Neural-network predictions for possibly hypothetical materials (not simulated directly):

crystal; symmetry; case; theory; remark; result
amorphous Al46Nb32Ti22 oxide; -; -; ML-DFT-r2SCAN; a learned potential made the glass; DC dielectric constant 16.8
amorphous Si51P49 oxynitride with 30% N; -; -; ML-r2SCAN+rVV10; a learned potential made the glass; elastic modulus 97 GPa
amorphous Ti81Al19 oxide; -; -; ML-r2SCAN+rVV10; a learned potential made the glass; elastic modulus 131 GPa
Hf4ZnV; C2/m; -; ML-DFT-r2SCAN; -; E_f -0.05 eV atom⁻¹
LiHg2GaS4; I-4, tetragonal; -; ML-DFT-r2SCAN; without LO-TO splitting; ω_max(Γ) 387 cm-1
RaAu2F12; P-4m2, tetragonal; -; ML-DFT-r2SCAN; without LO-TO splitting; ω_max(Γ) 668 cm-1
(1 1 0)-oriented BiScIrO6 surface; P4_2nm, tetragonal; -; ML-DFT-r2SCAN; -; ionization potential 6.39 eV
Mg4Nb3VTe8PtAu3; P2_1/m, monoclinic; -; ML-r2SCAN+rVV10; -; predicted electronic band gap 0.00 eV
a-SiO2 with a Ti3Ir overlayer; -; -; ML-DFT-r2SCAN; a learned potential made the glass; work of separation with slabs frozen at the interface geometry 2.95 J m-2
Mg3Au2Zn; P4/mmm, tetragonal; -; ML-DFT-r2SCAN; -; E_f -0.43 eV atom⁻¹
Mo2N/AlGaN2 (0001) stack; -; -; ML-DFT-r2SCAN; -; interface energy 1.25 J m-2
BaSr3Sn2AsC; P2/m; -; ML-DFT-r2SCAN; -; E_f -0.76 eV atom⁻¹
CrGe2; I4/mcm, tetragonal; neutral Cr vacancy, μ_Cr at the Cr-rich limit; ML-DFT-r2SCAN; -; E_form 0.83 eV
ZnSiNi2SnO8; Imma, orthorhombic; -; ML-r2SCAN+U and HSE06; -; low-frequency dielectric constant 10.7
La3YO6; Ia-3; Zr on La's site; ML-r2SCAN with HSE06 band edges; further charges may be stable; (+1/0) level relative to the valence band maximum 4.26 eV
(0001)-oriented NaTl2Ba(BO3)3 surface; R3, rhombohedral; from the bulk band edges; ML-DFT-r2SCAN; -; ionization potential 5.19 eV
CuZn(110) on C(001) (diamond structure); -; -; ML-r2SCAN+rVV10 with HSE06 band edges; -; ΦBn 4.53 eV
non-crystalline As41Ge24Se35; -; -; ML-r2SCAN+D3; a learned potential made the glass; form. energy -0.02 eV atom⁻¹
NaLuV2O7; P2_1/c, monoclinic; -; ML-DFT-r2SCAN; -; effective mass (holes) 8.0 m_e
AlAu2SiS4; I222, orthorhombic; -; ML-r2SCAN+rVV10; -; shear modulus μ 11.9 GPa
(01-11)-oriented Zr(CO3)2 surface; P-3m1, trigonal; from the bulk band edges; ML-DFT-HSE06; -; ionization potential 8.98 eV
ZrGe/Ga2AsSb (001) stack; -; -; ML-DFT-r2SCAN; -; interface energy 0.55 J m-2
Pm-3m KZnF3 (110)/Fd-3m Ge (110) junction; -; -; ML-r2SCAN+rVV10 with HSE06 band edges; -; band offset VBM(KZnF3) − VBM(Ge) -4.75 eV
Ba2SrWO6; R-3c, rhombohedral; -; ML-r2SCAN+U; -; direction-averaged coefficient of linear thermal expansion (CLTE) at 300 K 10.9 10⁻⁶/K
RbFeCr2O8; C2/m, monoclinic; native O interstitial; ML-r2SCAN with HSE06 band edges; further charges may be stable; (0/−1) level relative to the valence band maximum 2.66 eV
SmLuO2(O2); Cm, monoclinic; O vacancy; ML-DD-RSH-CAM; "further charges may be stable; 4f levels left out"; (0/−1) level relative to the valence band maximum 3.92 eV
1L-SnSe/Ta2Se; -; -; ML-r2SCAN+rVV10; -; unrelaxed interfacial cleavage energy 0.38 J m-2
Cmcm AgCuS (110)/Fm-3m HfO2 (110) junction; -; -; ML-r2SCAN+rVV10 with HSE06 band edges; -; band offset VBM(AgCuS) − VBM(HfO2) 2.73 eV
MoNi4P; Pnma, orthorhombic; -; ML-DFT-r2SCAN; -; predicted electronic band gap 0.00 eV
P4_2/mnm MgF2 (100)/Pn-3m SiC2N4 (111) junction, lattice match 2; -; -; ML-r2SCAN+rVV10 with HSE06 band edges; -; band offset VBM(MgF2) − VBM(SiC2N4) -4.19 eV
non-crystalline Hf0.87Sr0.13O0.994N0.584; -; -; ML-r2SCAN with HSE06's shift; "a learned potential made the glass; this method failed a lab check"; predicted Eg (Tauc) 3.50 eV
BiTiOS; P4/nmm, tetragonal; -; an ML model of an optimally tuned hybrid with spin-orbit coupling; -; predicted electronic band gap 0.24 eV